Estimates from a network trained on simulations for known or invented materials (not simulated directly).

[ML-RPBE] BaNi5 (110) in No. 63: adsorption energy of N by RPBE = -0.58 eV